Estimates, from a fitted model

# ML-estimated forbidden gap [electronvolts]; ML-estimated thermal conductivity [W/(m K)]; ML-estimated volume per atom V₀ [Å³]; ML-estimated enthalpy of formation [eV per atom]
NaInS0.77Se1.23, 2.54, 1.33, 23.0, -1.0
CdIr2S4, 1.39, 7.5, 18.76, -0.53
Eu₃Br₀.₉₇I₀.₀₃O₄, 2.65, 3.34, 16.86, -3.3
Na₀.₁₆K₀.₈₄Ag₂PS₄, 2.91, 0.466, 22.5, -0.59
Zn₆S₄.₉₇Se₀.₀₃Br₂, 2.92, 1.99, 21.7, -1.0
Ti₀.₈₂V₀.₁₈O₂, 1.83, 3.36, 10.59, -3.1
BaPd1.5Mg1.5O6, 1.67, 3.13, 12.86, -1.8
Sm₃BS₃O₂.₃Te₀.₇, 2.12, 1.55, 19.92, -2.6
BrCa₂N [R3̄m], 3.05, 3.77, 20.5, -1.7
GeRu₂Se₄ [Pnma], 0.58, 2.41, 20.1, -0.41
Ag₂Rb₂S₄Si, 3.11, 0.481, 25.6, -0.9
Ga₅Hg₄KSe₁₂, 1.81, 0.74, 26.3, -0.62
Fe₂LaO₆Sc, 2.01, 4.54, 11.50, -2.8
C₂Cl₂KNaS₂, 3.63, 1.40, 23.5, -0.78
ClMnSbSe₂, 1.64, 1.07, 24.6, -0.71
AsBiOSr₄ [I4mm], 1.11, 0.94, 29.3, -1.7
BaLiS₆Sb₃, 1.85, 0.70, 25.2, -0.9
Ba₂LuNbO₆, 3.80, 3.44, 14.69, -3.4
TlGaS₀.₁Se₁.₉, 1.79, 0.58, 26.3, -0.63
Cs₂Ti₀.₄Sn₀.₆I₆, 1.04, 0.292, 44.4, -1.1
FeZr0.71Ti0.29Se3, 0.43, 1.46, 21.3, -1.0
Zn(SO₃)₂·2H₂O, 6.87, 1.62, 9.98, -1.4
Cs2KFeCl6, 2.22, 0.98, 29.8, -1.9
LiCl₀.₇₅Br₀.₂₅, 8.22, 1.84, 18.30, -2.0
Cd₃O₁₂PbSe₄, 4.03, 1.15, 15.16, -1.2
KH2(BrO3)3, 5.19, 1.09, 14.43, -0.44
Br₂Cl₂H₂O₂PbS₂, 3.04, 0.65, 21.0, -0.78
FeRh₂S₂.₈O₁.₂, 0.79, 4.33, 15.47, -0.68
InS3Si, 2.43, 1.61, 22.2, -0.77
LiAl0.23Ga0.77O2, 5.72, 8.4, 10.72, -2.5
Cu₄Nb₂O₉, 2.39, 2.71, 11.94, -1.8
ZrTl1.95Ag0.05PbSe4, 0.93, 0.497, 27.8, -0.8